# Surrogate-model predictions

1. InGaAs2(001) with a ScRh overlayer: ML-r²SCAN with HSE06 band edges (remark: this method failed a lab check) Ec − EF at the interface -0.26 eV
2. R-3m Y2C(0001)/Pnma PbBr2(100), lattice match 3: ML-r²SCAN+rVV10 with HSE06 band edges (remark: this method failed a lab check) Ec − EF at the interface 0.88 eV
3. Pm-3m TmMg(110)/P-3m1 SrMg2N2(0001) interface: ML-r²SCAN+rVV10 (remark: this method failed a lab check) work of separation per unit area 1.39 J/m²
4. P63/mmc Dy(0001) on P63/m Si3N4(10-10): ML-r²SCAN+rVV10 (remark: this method failed a lab check) work of separation per unit area 3.62 J/m²
5. Na4ScSi7ON11 (P31): ML-DFT-r2SCAN incompressibility 170 GPa
6. a-(ZrO2)0.629(In2O3)0.143(SnO2)0.229: ML-r²SCAN+rVV10 (remark: a learned potential made the glass) Young's modulus of elasticity 127 GPa
7. SiO2/HfO2 (amorphous, oxide dipole layer with Lu/Po = 75/25): ML-DFT-r2SCAN (remark: a learned potential made the glass; this method failed a lab check; the HfO2 is largely crystalline) threshold voltage shift -0.614 V
8. Fm-3m LaBi(100) on Pnma TiSi(110): ML-r²SCAN+rVV10 (remark: this method failed a lab check) work of separation per unit area 1.30 J/m²